Predictions of a model fitted to DFT for possibly hypothetical materials (not simulated directly)

[ML-r2SCAN] Zr5Mn4Rh (#123): largest local spin moment inside an integration sphere = 3.67 Bohr magnetons
[ML-r2SCANh] Rb2Hf3TiSn5S13O2 (#4): crystallographic density D_x = 4.47 g/cm3
[ML-r2SCAN] PaVRhGe2 (#129): magnitude of the spin polarisation of the Fermi-level density of states = 0.0 %
[ML-r2SCAN] La3CdAlS7 (#173), T = 300 K: median heat-carrier MFP = 42 nm